Estimates, from a fitted model

Columns: ML-estimated electron affinity χ [electron volts]; ML-estimated band gap [electron-volts]; ML-estimated average volume per atom [Å³]
Cs$_2$KRh(SnN)$_6$ (No. 14) 2.4, 1.1, 22.3
Zn2KCl5 2.4, 5.8, 26.6
Cs$_5$Fe$_2$Br$_{11}$ 4.1, 1.9, 36.5
CaTl$_2$GeS$_4$ 3.6, 2.4, 25.2
PF4 2.5, 7.8, 15.23
Sc$_4$Se$_3$S$_3$ 4.1, 1.8, 22.6
SnCH$_5$Cl$_3$N$_2$ (No. 221) 3.4, 3.4, 15.29
NaSnCl$_3$ 2.7, 3.7, 28.1